Sr9Ag3Bi3Au8 in P-3m1 by ML-r2SCAN+rVV10 => incompressibility 48.0 GPa
Ti3Nb2GaGePd in P3m1 by ML-r²SCAN => incompressibility 156 GPa
Dy$_2$MgAlIn in C222$_1$ by ML-r2SCAN+rVV10 => incompressibility 62 GPa
YRhGa$_2$ in Cmcm by ML-r²SCAN => incompressibility 105 GPa
Ba6Ca3Mg2SeO10 in Pmmm by ML-r2SCAN+rVV10 => incompressibility 79 GPa
La$_2$Mn$_3$RhSi$_4$ in P$\bar{4}$m2 by ML-r²SCAN => incompressibility 96 GPa
Pr$_8$CoGa$_3$ in P6$_3$mc by ML-r²SCAN => incompressibility 45.3 GPa
Sc$_3$Al in Pm$\bar{3}$m by ML-r²SCAN => incompressibility 67 GPa
In$_3$Al$_2$PSb$_4$ in R3m by ML-r2SCAN+rVV10 => incompressibility 54 GPa
ZnMg$_{14}$HgO$_{16}$ in Pmmm by ML-r2SCAN+U => incompressibility 163 GPa
Cr4RuRh in F-43m by ML-r²SCAN => incompressibility 279 GPa
RhCu$_2$Fe$_3$ in P4/mmm by ML-r²SCAN => incompressibility 180 GPa
SrPdAs in P$\bar{3}$1c by ML-PBEsol => incompressibility 72 GPa
Sr$_3$ScMgO$_5$ in Cm by ML-r2SCAN+U => incompressibility 105 GPa
K3In2Te4 in P-1 by ML-r²SCAN => incompressibility 14.2 GPa
Ti$_6$IrZn in Pm$\bar{3}$ by ML-r²SCAN => incompressibility 141 GPa
Zr$_5$RhSb$_2$ in I4/mcm by ML-r²SCAN => incompressibility 121 GPa
TlCaF$_5$·H$_2$O in Cm by ML-r2SCAN+rVV10 => incompressibility 59 GPa
Cu$_{11}$Ge$_6$ in Amm2 by ML-r²SCAN => incompressibility 123 GPa
CsKAg4S2Se in C2/m by ML-r2SCAN+rVV10 => incompressibility 32.9 GPa
AlSi14Ge3Ir12 in P-6m2 by ML-r²SCAN => incompressibility 213 GPa
ZrYSb in Pnma by ML-r²SCAN => incompressibility 85 GPa
SrNi$_2$Al$_5$ in Immm by ML-r²SCAN => incompressibility 82 GPa
Mn$_2$InGaO$_6$ in R3 by ML-r2SCAN+U => incompressibility 184 GPa